{"compound": "AgInZrTe3", "space_group": "P2_1/m, no. 11", "system": "Te-on-In antisite defect (TeIn), in the growth environment that most promotes this defect", "method": "ML-r2SCAN+rVV10 with HSE06 band edges", "remark": "further charges may be stable", "defect formation enthalpy with the Fermi energy at midgap [eV]": 1.09}
{"compound": "Al2CS", "space_group": "I-42d, no. 122", "system": "Mg replacing Al (MgAl)", "method": "an ML model of the study of a defect (r2SCAN, against HSE06's band edges)", "remark": "further charges may be stable", "E_f(defect) at EF = (EV + EC)/2 for the most favorable chemical potentials [eV]": 2.61}
{"compound": "CuGe12Si16P3", "space_group": "P1, no. 1", "system": "F in an interstitial position (F_i)", "method": "an ML model of the study of a defect (r2SCAN, against HSE06's band edges)", "remark": "further charges may be stable", "E_f(defect) at EF = (EV + EC)/2 for the most favorable chemical potentials [eV]": 1.64}
{"compound": "Ti2Ni2InBi", "space_group": "I-42d, no. 122", "system": "Ni self-interstitial (Ni_i), in the growth environment that most promotes this defect", "method": "ML-r2SCAN with HSE06 band edges", "remark": "further charges may be stable", "defect formation enthalpy with the Fermi energy at midgap [eV]": 1.77}